Compound & Symmetry & Case & Theory & Remark & Result \\
\hline
SiO₂–Li₂O–Al₂O₃ glass (74.2 mol% SiO₂, 18.2 mol% Li₂O, 7.5 mol% Al₂O₃) & - & - & ML-r2SCAN+rVV10 & a learned potential made the glass & formation energy -2.91 eV atom⁻¹ \\
tetragonal titanium aluminide (001)/rhombohedral gallium fluoride (011̄2) contact & - & - & ML-r2SCAN+rVV10 with HSE06 band edges & this method failed a lab check & n-type Schottky barrier 1.09 eV \\
amorphous DyTaO4 on GaN & - & - & ML-r2SCAN with hybrid band edges & a learned potential made the glass; this method failed a lab check; 4f levels left out & conduction band offset (insulator minus the semiconductor) 1.61 eV \\
stack of two AsSe₂O₅(OH) monolayers & - & - & ML-r2SCAN+rVV10 & this method failed a lab check & work of separation W_sep 0.251 J/m2 \\
chromium(110)–rock salt-type calcium oxide (110) interface & - & - & ML-r2SCAN+rVV10 with HSE06 band edges & - & n-type Schottky barrier 1.52 eV \\
Ba3BN3 & P4/mmm & - & ML-r²SCAN & - & effective mass (holes) 0.82 m₀ \\
EuZn₂PN₄ & I4̄2m, no. 121 & V_N⁰, N-rich growth conditions & ML-r²SCAN & - & E_f 1.97 eV \\
CdTe₃Ru & P1̄, no. 2 & - & ML-r²SCAN & - & effective mass (holes) 0.76 m₀ \\
Sn₄Ni₂O & Fd3̄m, no. 227 & migration of the O vacancy, path: the easiest & ML-r2SCAN on a learned potential's paths & - & diffusion barrier 2.12 eV \\
Hf(0001) on C(111) (diamond structure) & - & - & ML-r2SCAN+rVV10 & this method failed a lab check & W_sep 3.10 J/m2 \\
Sc₂O₃–SiO₂ glass (37.9 mol% Sc₂O₃, 62.1 mol% SiO₂) & - & - & ML-r²SCAN & a learned potential made the glass & formation energy -3.31 eV atom⁻¹ \\
BeVBW6O16 & P-1 & - & ML-r²SCAN & - & modulus of elasticity in shear 98 GPa \\
CuCo₄GaSe₈ & F4̄3m, no. 216 & - & ML-r²SCAN & - & static k value 16.2 \\
Sr₂Zr₃O₈ & C2/m, no. 12 & vanadium-on-Zr substitution & ML-r2SCAN with HSE06 band edges & further charges may be stable & (0/-1) charge transition level above the VBM 3.54 eV \\
CsCaBi & P4/nmm & (001) surface & ML-r²SCAN & - & ionization energy 2.37 eV \\
Ge₂ZrO₆ & P4₂/nmc, no. 137 & - & ML-HSE06 & - & electronic contribution to the dielectric constant 3.82 \\
Si₀.₆₈Zr₀.₂₄Y₀.₀₈O₁.₁₉N₀.₅₁ glass & - & - & ML-r2SCAN+rVV10 & a learned potential made the glass & Young's modulus E 117 GPa \\
MnCu₅Sn₂ & Amm2, no. 38 & - & ML-r²SCAN & - & modulus of elasticity in shear 39.0 GPa \\
Mg0.25Zn0.75O/In0.25Al0.75N on In0.25Al0.75N(0001) & - & - & ML-HSE06+SOC & this method failed a lab check & VBO (first layer − the second layer) 0.08 eV \\
Li₄CrY₃S₈ & R3̄m, no. 166 & - & ML-r²SCAN & - & electron effective mass 1.02 m₀ \\
Sn₂SiO₆ & R3c, no. 161 & - & ML-r²SCAN & - & r2SCAN-calculated ε_inf 3.74 \\
RbBaYCl₆ & P3̄1c, no. 163 & - & ML-r2SCAN+rVV10 & - & formation energy from the elements -2.69 eV atom⁻¹ \\
In₂SnTe & I4̄2d, no. 122 & - & ML-HSE06 & - & predicted energy band gap 0.27 eV \\
Sn₅Bi₂Te₂ & P3̄m1, no. 164 & - & ML-r2SCAN+rVV10 & - & formation energy from the elements -0.08 eV atom⁻¹ \\
CaYPtIn & Amm2, no. 38 & - & ML-r²SCAN & - & free-carrier plasma frequency 3.68 eV \\
Al3MnSn & Cmcm & neutral Al vacancy, Al-rich & ML-PBEsol & - & E_f 0.90 eV \\
Ba₃Ta₃Co₃P₇Ir₃ & R3m, no. 160 & - & ML-r²SCAN & - & free-carrier plasma frequency 1.67 eV \\
α-AlAsO₄ & - & Mo_As & ML-DD-RSH-CAM & further charges may be stable & (0/-1) charge transition level above the VBM 8.02 eV \\
MgB₂C₃(010) & C2/c, no. 15 & from the bulk band edges & ML-HSE06 & - & ionization energy 3.61 eV \\
cubic TiIr₃(100) on α-SnWO₄(110) & - & - & ML-r2SCAN+rVV10 & this method failed a lab check & W_sep 2.00 J/m2 \\
Ti₂CuSi₂(221) & P4/mbm, no. 127 & - & ML-r²SCAN & - & surface formation energy 1.86 J/m2 \\
Al₃Ga₄BN₈ & P6̄m2, no. 187 & - & ML-r²SCAN & - & r2SCAN-calculated ε_inf 4.91 \\